Machine-learning estimates, not calculations

zinc-blende SiGe, antisite Ge on the Si sublattice paired with a B atom occupying a Si lattice site, ordered alloy phase by ML-estimated HSE06 => binding energy (positive if they attract) (between neutral defects) 0.03 eV
MgO in Fm-3m, Ga on Mg's site next to interstitial N by ML-estimated HSE06 => binding energy (positive if they attract) (Ga_Mg(+1) + N_i(+2) → Ga_Mg–N_i(+3)) -0.65 eV
α-quartz SiO2 in P3221, P on O's site next to interstitial Li by estimated HSE06 => binding energy (positive if they attract) (P_O(+2) + Li_i(+1) → P_O–Li_i(+3)) -1.04 eV
A-La₂O₃, Ni in an interstitial position paired with a Sn atom occupying a La lattice site by ML-estimated HSE06 => binding energy (positive if they attract) (Sn_La(-3) + Ni_i(0) → Sn_La–Ni_i(-3)) 1.12 eV